Estimates, from a fitted model

Columns: ML-estimated bandgap [electron-volts]; ML-estimated thermal conductivity κ [W/m·K]; ML-estimated shear modulus [GPa]
Ba4Sb1.92Bi0.08O, 0.84, 0.77, 20.7
HfNiMo$_{3}$O$_{12}$, 2.51, 2.4, 36.2
Na$_{1.95}$K$_{0.05}$AgSb, 1.03, 0.9, 12.6
Sn0.92Na0.08S, 1.28, 0.9, 17.8
BaPd(ClO$_{3}$)$_{4}$, 2.71, 1.6, 9.0
Cs4(HfSe5)3, 1.86, 0.65, 10.7
KIn$_{0.08}$Ga$_{0.92}$Se$_{2}$, 2.59, 1.2, 12.8
CsCdI$_{3}$, 3.25, 0.34, 6.6
Mg$_{0.66}$Sr$_{0.34}$S, 4.39, 3.5, 41.7
Rb$_{0.1}$Cs$_{1.9}$CdBr$_{4}$, 4.19, 0.48, 5.5
Sr3BaCr3GeO15, 2.34, 1.9, 27.7
Mo0.08W0.92S2, 2.08, 90, 42.3
Na3InP1.94As0.06 (space group P21/c), 1.39, 1.6, 18.1
Ba$_{2}$ZrSe$_{4}$, 1.08, 0.76, 24.6
SrIn$_{2}$P$_{4}$O$_{14}$, 4.35, 2.8, 40.8
Sr2InSbTe5, 1.18, 0.51, 16.4
Ba2GaLaS5 (space group P-1), 3.20, 0.9, 25.3
TaHg$_{6}$As$_{2}$Se$_{8}$Cl$_{7}$, 2.18, 0.36, 9.9
SrMgSiO$_{4}$, 7.05, 2.3, 55
Cu$_{1.71}$Ag$_{0.09}$S (space group R$\bar{3}$m, No. 166), 1.96, 0.9, 25.2
Ga3Te2S, 1.74, 3.8, 17.9
IBr$_{0.98}$Pd$_{0.02}$, 1.35, 0.8, 4.69
La3Fe4S6O7, 1.34, 2.8, 35.8
SiH$_{2}$BI$_{3}$, 3.65, 1.2, 6.0